Estimates, from a fitted model

Columns: ML-estimated fundamental band gap [electron volts]; ML-estimated heat conductivity [W/(m K)]; ML-estimated shear modulus [gigapascals]
SnH6C2Se = 3.3 2.40 5.4
CaLiSb (Pnma, orthorhombic) = 1.4 2.79 29.7
GdGaHg2S5 = 2.3 0.77 21.8
LiMo2PO9 = 3.1 2.42 27.6
Ba3Co3SnBi2Se11 = 0.8 0.51 19.6
Ga0.9866Br0.1974I0.296Nb0.5Bi0.02O4 = 3.6 1.59 33.1
InY(CuTe2)2 = 0.9 1.34 19.1
BaPr2MgS5 = 2.6 1.02 34.6
SrMgB2O5 = 6.6 2.77 41.6
SbP2H18C8F11 = 4.7 1.42 4.86
Al8Se2.8Te12.2 = 1.7 1.55 14.6
Cs0.4Rb0.6NbSe2O7 = 3.9 1.24 23.0
BeFeGeN3 = 2.1 13.5 95
PbBi0.79Sb1.21Te4 = 0.20 0.91 20.2
Gd1.01Sc0.99Se3 = 1.2 1.20 33.1
In0.9Ga0.1P = 1.5 16.4 34.7